I4/mmm Bi2O2Se(103) on P42/mnm GeO2(110) / ML-r²SCAN+rVV10 with HSE06 band edges / band offset VBM(Bi2O2Se) − VBM(GeO2) 2.45 eV
MgCd2P2 (I41/acd, tetragonal), (101) facet / ML-r²SCAN+rVV10 / surface energy σ 0.74 J m-2
Pb2FeF6 (P-1, triclinic), (120) facet / ML-r²SCAN+U / surface energy σ 0.36 J m-2
ScGaWO6 (P-31c, trigonal) / ML-r²SCAN / effective mass of a hole (m*h) 3.18 m_e
SrYN3 (P1, triclinic) / ML-r²SCAN / electronic dielectric constant 8.0
ScP on SiGe(001) / ML-r²SCAN with HSE06 band edges (remark: this method failed a lab check) / n-SBH 0.45 eV
Ag3CuSb12O32 (P222, orthorhombic) / ML-HSE / formation energy -1.17 eV/atom
a-(ZrO2)0.919(Bi2O3)0.081 / ML-r²SCAN+rVV10 (remark: a learned potential made the glass) / ΔE_form -3.37 eV/atom
Li2Ga7AgS12 (P-1) / ML-r²SCAN+rVV10 / modulus of rigidity 21.1 GPa
a-Ge44Sb23Te28S5 (at.%) / ML-r²SCAN+rVV10 (remark: a learned potential made the glass) / dens. 5.51 g cm⁻³
SbSeO (C2/m, monoclinic), (10-1) facet / ML-r²SCAN+rVV10 / surface energy σ 0.28 J m-2
Cs5Y3F14 (P4/mnc, tetragonal) / ML-r²SCAN / compression modulus 33.1 GPa
Ag2Zn2SiO5 (P63, hexagonal) / ML-HSE / electronic dielectric constant 3.64
SrVO3 on BAs(001) / ML-r²SCAN / interfacial energy per unit area (γ_int) -0.87 J m-2
Sb (R-3m), dilute Sn solute / ML-r²SCAN+rVV10 / E_sol relative to the pure solute element 0.05 eV
Y(0001)/HfSi2(111) (C49 type) / ML-r²SCAN+rVV10 (remark: this method failed a lab check) / work of separation W_sep 2.96 J m-2